Learned estimates of DFT results for real and hypothetical materials

| Compound | Space group | System | Method | Remark | Result |
|---|---|---|---|---|---|
| molybdenum dioxide | P6_3/mmc | neutral v_O defect, μ_O at the O-rich limit | ML-r2SCAN+rVV10 | - | formation energy 4.5 eV |
| Mg(0001) on MnP-type PtSi(210) | - | - | ML-r2SCAN+rVV10 | this method failed a lab check | work of separation 2.1 J/m² |